# Values estimated by a neural network for materials that may not exist

ML-r2SCAN predicts that a neutral N vacancy (VN) in NPtZr3 in #221 (N-rich) has a formation energy before geometry optimization of 4.7 eV. ML-r2SCAN gives a neutral O vacancy in Hf7TiO16 in I-4m2 (O-rich) a formation energy before geometry optimization of 6 eV. ML-r2SCAN predicts that a neutral Ir vacancy (VIr) in CuGa4Ir2 in #166 (Ir-rich) has a formation energy before geometry optimization of 1.9 eV. ML-r2SCAN gives a neutral O vacancy in BiO2 in C2/c (O-rich) a formation energy before geometry optimization of 2.4 eV. ML-r2SCAN gives a neutral Fe vacancy (VFe) in B12CoFe2 in #3 (Fe-rich) a formation energy before geometry optimization of 2.8 eV. ML-r2SCAN+rVV10 predicts that a neutral S vacancy in RbCu2PaS4 in Cmcm (S-rich) has a formation energy before geometry optimization of 3.7 eV. ML-r2SCAN+rVV10 predicts that a neutral Bi vacancy (VBi) in BiInS3 in #62 (Bi-rich) has a formation energy before geometry optimization of 5.0 eV. ML-r2SCAN predicts that a neutral Ru vacancy (VRu) in Bi12PoRu4 in #204 (Ru-rich) has a formation energy before geometry optimization of 0.8 eV. ML-r2SCAN predicts that a neutral N vacancy (VN) in N4Si2Ti in #41 (N-rich) has a formation energy before geometry optimization of 4.3 eV. ML-r2SCAN predicts that a neutral Y vacancy in YHo3Te6 in P21/m (Y-rich) has a formation energy before geometry optimization of 6 eV. ML-r2SCAN+rVV10 predicts that a neutral Se vacancy (VSe) in PSe2 in #12 (Se-rich) has a formation energy before geometry optimization of 1.1 eV. ML-r2SCAN predicts that a neutral La vacancy (VLa) in La2O7Te2 in #227 (La-rich) has a formation energy before geometry optimization of 14 eV. ML-r2SCAN gives a neutral Pt vacancy (VPt) in PtSe in #84 (Pt-rich) a formation energy before geometry optimization of 1.9 eV. ML-r2SCAN predicts that a neutral Ge vacancy (VGe) in CoGe2Hf in #63 (Ge-rich) has a formation energy before geometry optimization of 1.4 eV. ML-r2SCAN gives a neutral O vacancy (VO) in BeMg3O4 in #156 (O-rich) a formation energy before geometry optimization of 7 eV. ML-r2SCAN+rVV10 gives a neutral Zn vacancy in ZnSnSb2 in I-42d (Zn-rich) a formation energy before geometry optimization of 1.7 eV.